Crystal; Symmetry; Case; Functional; Remark; (0/-) acceptor level above the valence band [eV]
BaLaSbO₅; P-1; vanadium-on-Sb substitution; ML-r²SCAN with HSE06 band edges; further charges may be stable; 3.35
Ba₃TiS₅; I4/mcm; In_Ti center; ML-r²SCAN+rVV10 with HSE06 band edges; further charges may be stable; 0.27
Ba(AsF6)F; P-1; K on Ba's site; ML-HSE06; further charges may be stable; 1.03
La₃CdAlS₇; P6₃; La_Cd center; ML-r²SCAN with HSE06 band edges; further charges may be stable; 2.78
CaCuSF; P4/nmm; O on F's site; ML-r²SCAN with HSE06 band edges; further charges may be stable; 0.11
SrAc₂H₄S₂; I4/mmm; Te_S center; ML-HSE06; further charges may be stable; 3.04
TiZrO₄; I4₁md; Al_Ti center; ML-DD-RSH-CAM; further charges may be stable; 1.19
La3W4O16F; P-1; interstitial H; ML-r²SCAN with HSE06 band edges; further charges may be stable; 4.63
GaAl2As3; Cc; As on Al's site; ML-r²SCAN+rVV10 with HSE06 band edges; further charges may be stable; 2.00
CaMg(CO₃)₂; R-3; Ni_Mg center; ML-HSE06; further charges may be stable; 5.42
zincospiroffite (Zn₂Te₃O₈); -; N_O center; ML-r²SCAN with HSE06 band edges; further charges may be stable; 1.43
AgZn₂InTe₄; I-42m; V_Te center; ML-r²SCAN+rVV10 with HSE06 band edges; further charges may be stable; 1.18
MgCdTe2; I-42d; Sb on Cd's site; ML-r²SCAN+rVV10 with HSE06 band edges; further charges may be stable; 1.85
NbS₄; C2/c; Sb_S center; ML-r²SCAN+rVV10 with HSE06 band edges; further charges may be stable; 0.70
B6H12O2; P-1; H vacancy; ML-DD-RSH-CAM; further charges may be stable; 7.64
luzonite-type InGa₃N₄; -; Mo_N center; ML-r²SCAN with HSE06 band edges; further charges may be stable; 2.25